Task: estimate the ML-r²SCAN+rVV10 result for Ba3 Bi1 P1 (space group Pnma) (remark: without LO-TO splitting).
Answer: highest Γ-point phonon frequency 242 1/cm

Task: estimate the ML-r²SCAN result for Bi2 O13 P4 (space group C2/c).
Answer: high-frequency relative permittivity 3.17

Q: What does ML-r²SCAN give for In2 Rh1 Zn1 (space group P-6m2)?
A: The bulk elastic modulus is 101 GPa.

Task: estimate the ML-r²SCAN+rVV10 result for a-Ge59Te31S10 (at.%) (remark: a learned potential made the glass).
Answer: elastic modulus 39.3 GPa

Task: estimate the ML-r²SCAN+rVV10 with HSE06 band edges result for trigonal La2O3(0001) with a hexagonal Os(0001) overlayer (remark: this method failed a lab check).
Answer: n-type Schottky barrier height 2.44 eV

Task: estimate the ML-r²SCAN result for Sr3Ag3Ni8 (space group Immm).
Answer: plasma energy ħω_p 2.96 eV

Task: estimate the ML-r²SCAN result for Ta3Bi on amorphous ZrO2 (remark: a learned potential made the glass; this method failed a lab check).
Answer: effective work function (EWF) 4.11 eV

Task: estimate the ML-r²SCAN result for a LaPt2/GaN(0001) stack.
Answer: interfacial energy σ 1.20 J/m2

Q: What does ML-r²SCAN give for I dissolved in Cu at 400 K?
A: The grain boundary segregation free energy is -1.32 eV.

Q: What does ML-r²SCAN with HSE06 band edges give for H on O's site in SrGa2Ge2O8 (space group P21/c) (remark: further charges may be stable)?
A: The (+1/0) thermodynamic transition level above the valence band edge is 3.86 eV.

Task: estimate the ML-HSE result for Ga1 Nb5 O14 (space group C2/m).
Answer: predicted bandgap energy 3.73 eV

Task: estimate the ML-r²SCAN+rVV10 with HSE06 band edges result for Al incorporated on the Ca sublattice in calcium selenide (space group Fm-3m) (at the chemical potential limit most favorable to the defect) (remark: further charges may be stable).
Answer: defect formation energy at mid-gap 0.87 eV

Q: What does ML-HSE06 with spin–orbit coupling give for ZnSe/Zn0.8125Mg0.1875Se on Zn0.75Cd0.25Se(001) (remark: this method failed a lab check)?
A: The CBM of Zn0.8125Mg0.1875Se relative to ZnSe is 0.04 eV.

Q: What does ML-r²SCAN give for the (131) surface of GdMg2Si (space group Cmcm)?
A: The work function is 3.68 eV.

Q: What does ML-r²SCAN give for the (11-20) N5 Si1 W3 surface (space group R3m)?
A: The surface formation energy is 2.95 J/m2.

Q: What does ML-r²SCAN give for the (102) surface of Zr6Co2N (space group P21/c)?
A: The work function is 3.62 eV.